Predictions of a model fitted to DFT (not first-principles results).

lanthanum(III) oxide (Ia-3, No. 206) | ML-DFT-r2SCAN | direction-averaged coefficient of linear thermal expansion (CLTE) at 300 K: 7.5 ppm/K
Al31 As31 Cd1 Po1 (R3m, No. 160), temperature: 300 | ML-r2SCAN+rVV10 | direction-averaged phonon thermal conductivity of the isotopically pure crystal at 300 K from the Boltzmann transport equation with r2SCAN: 27.3 W/(m·K)